Rough figures, taken from calculations and perturbed at random

At the approximate HSE06 level, the C–H complex (C_N–H_i) in β-Si3N4 shows a binding energy (positive if they attract) (Fermi level at the conduction band's bottom) of -0.37 eV.